Estimates, from a fitted model

# ML-estimated thermal conductivity [W/mK]; ML-estimated Debye temperature [K]; ML-estimated volume per atom [Å³]; ML-estimated formation energy [eV per atom]; ML-estimated rigidity modulus [GPa]
ZrRb2TeO6 = 5.4 527 13.83 -2.33 90
Cd0.98Be0.02Te = 3.26 160 33.0 -0.49 14
NbBi7Au10O28 = 1.75 243 14.22 -0.80 35
Ti2K2Se5 = 0.74 192 26.6 -1.35 15
Bi0.19Sb1.81Se3 = 0.73 175 27.1 -0.26 15
LaGa2Ge2HO9 = 2.26 423 12.06 -2.33 46
CaMgSi0.94Al0.06O4 = 3.06 651 11.98 -3.35 60
Gd2.93Sr0.07Fe5O12 = 4.37 497 12.05 -2.55 71
Ba5Tb12Cd = 2.10 137 38.2 -0.06 13
Cu3ZrK2F12 = 1.63 312 14.25 -2.75 22
Ni2SiS4 = 3.10 388 16.51 -0.63 40
InTiZn = 9.6 328 17.98 -0.25 55
PbCoPt = 9.1 190 16.63 -0.06 37
MnOSeTa = 4.48 242 15.87 -1.44 46
BiCaSeO = 3.35 203 22.4 -1.72 23
SrBe2As2 = 8.7 393 18.95 -0.74 49
IrRhSb = 8.4 254 16.15 -0.29 65
AsRhSe = 10.5 377 17.35 -0.67 80
TiTbAsO6 = 3.79 494 12.08 -2.84 67
YSCrSe2 = 2.08 285 21.1 -1.48 36
RbAsS2 = 1.19 165 29.3 -0.74 7.4
Ca3Tm2Cd6As6P2 = 1.47 260 23.5 -0.84 35
Pbca Mn2S7 = 3.15 310 20.3 -0.52 25
Cr3Ba = 3.89 238 21.5 0.24 22